A fitted model's guesses

Q: What does ML-r2SCAN+rVV10 with HSE06 band edges give for single-layer SnSe in contact with Ir(110) (remark: this method failed a lab check)?
A: The electron barrier is 0.58 eV.